ML-r²SCAN predicts that a dilute Mn solute in Ge (Fm-3m) has a dissolution energy from the elemental solute of 0.62 eV.
ML-r²SCAN+rVV10 predicts that monolayer SnSe on Pb(100) has an unrelaxed W_sep of 0.48 J m-2.
ML-r²SCAN predicts that amorphous Cu13Pt34Si6Zr47 (remark: a learned potential made the glass) has a per-atom formation energy of -0.73 eV per atom.
ML-r²SCAN gives a (10-11) slab of ordered Sn0.9375Ge0.0625S2 (R-3m) an E_surf of 0.38 J m-2.
ML-r²SCAN with HSE06 band edges gives c-BN (001) with a MoIr3 overlayer (remark: this method failed a lab check) an n-type barrier height of 3.56 eV.
ML-r²SCAN predicts that a neutral phosphorus vacancy defect in In5MgP (P4/mmm) (P-rich regime) has a formation enthalpy of 0.83 eV.
ML-r²SCAN+rVV10 predicts that W (100) (Pm-3n) with an IrP3 (100) (Im-3) overlayer (remark: this method failed a lab check) has an ideal work of separation (W_sep) of 4.26 J m-2.
ML-HSE predicts that a (510) slab of Be3Cd2SSe4 (Cmc2_1) (from the bulk band edges) has an ionization potential (IP) of 6.39 eV.
ML-r²SCAN+rVV10 with HSE06 band edges predicts that MgF2 (110) (P4_2/mnm) deposited on NiPS3 (001) (C2/m) has a barrier height for holes going from MgF2 to NiPS3 of -4.76 eV.
ML-r²SCAN predicts that Lu2O5Zr (P-1) (remark: without LO-TO splitting) has a highest-frequency Γ mode without LO–TO splitting of 725 cm-1.
ML-r²SCAN+rVV10 predicts that Ge2Hg2S5Te5Zn8 (P-62m) has a modulus of rigidity of 19.5 GPa.
ML-r²SCAN+rVV10 predicts that AsBi2Sc6Se3 (C2/m) has an unscreened plasma frequency of 3.08 eV.
ML-RPBE gives the (001) surface of MgCo2As2 (I4/mmm) a RPBE-calculated adsorption energy E_ads for CO of -0.56 eV.
ML-r²SCAN predicts that a (121) slab of AuCa4 (I4/m) has a work function φ of 2.91 eV.
ML-r²SCAN+rVV10 predicts that Pt(111) on Ta-ended TaN(0001) (tungsten carbide structure) (remark: this method failed a lab check) has a separation work of 6.30 J m-2.
ML-r²SCAN with HSE06 band edges predicts that a bromine substitutional on sulfur in BRbS3 (P2_1/c) (remark: further charges may be stable) has a (0/−) CTL above the VBM of 1.59 eV.